K2TaPbBr5O3 in P21/m by ML-r2SCAN+rVV10 => hole effective mass 1.68 mₑ
C15H11NO3S in P-1 by ML-r2SCAN+rVV10 => hole effective mass 8.9 mₑ
Ac2Ge2O7 in P-1 by ML-DFT-r2SCAN => hole effective mass 10.3 mₑ
BaTiSO6 in R-3 by ML-DFT-r2SCAN => hole effective mass 3.18 mₑ
RbBaBiF6 in P-6 by ML-r2SCAN+U => hole effective mass 7.8 mₑ
NiCa4O5 in I4/m by ML-r2SCAN, averaged at 300 K, over all directions => mean hole effective mass m_h* 4.3 mₑ
Cu5AgP4I6 in P-1 by ML-DFT-r2SCAN => hole effective mass 1.67 mₑ
ordered Ba0.75Ca0.25O in Cmmm by ML-DFT-r2SCAN => hole effective mass 1.05 mₑ
BeBr2·6H2O in P321 by ML-r2SCAN+rVV10 => hole effective mass 3.5 mₑ
Rb3Pr3Si3Os2S16 in Pmm2 by ML-r2SCAN+rVV10 => hole effective mass 4.3 mₑ
Rb4Hf3Mg2Pb2Se4O24 in R-3m by ML-DFT-r2SCAN => hole effective mass 4.9 mₑ
C6H4N10Ga2Zn in C2/c by ML-r2SCAN+rVV10 => hole effective mass 7.9 mₑ
Ba3LaFe2Ta2O12 in P1 by ML-r2SCAN+U => hole effective mass 11.0 mₑ
Rb2Sc2HfTe6 in C2/m by ML-r2SCAN+rVV10 => hole effective mass 0.36 mₑ
CdBe2Se3 in Fdd2 by ML-HSE06 with spin-orbit coupling where it matters, averaged at 300 K, over all directions => avg. m_h* at the HSE06 level 0.68 mₑ
Be2CdCl6 in C2/m by ML-r2SCAN+rVV10 => hole effective mass 2.98 mₑ
MgMoF6 in P21 by ML-r2SCAN+U => hole effective mass 19.9 mₑ
InAlGeO5 in Pbam by ML-DFT-r2SCAN => hole effective mass 4.4 mₑ
ordered La2Te1.5S1.5 in C2/m by ML-r2SCAN+rVV10 => hole effective mass 0.84 mₑ
BaBiAsO6 in P-31c by ML-DFT-r2SCAN => hole effective mass 5.9 mₑ
MnNa2F6 in P21 by ML-r2SCAN+U => hole effective mass 24.2 mₑ
Cs2CrCl5 in P4/mmm by ML-r2SCAN+U+rVV10 => hole effective mass 2.88 mₑ
SiBI7 in R3 by ML-HSE06 with spin-orbit coupling where it matters, averaged at 300 K, over all directions => avg. m_h* at the HSE06 level 3.10 mₑ
LaAg3F12 in R-3c by ML-DFT-r2SCAN => hole effective mass 12.0 mₑ